Estimated by a model fitted to DFT

## wurtzite zinc oxide, Mo_{Zn}-Y_{Zn}
ML-estimated HSE results
Eb (Mo_{Zn}⁺ + Y_{Zn}⁺ -> (Mo_{Zn}–Y_{Zn})²⁺, positive means attraction): -0.35 eV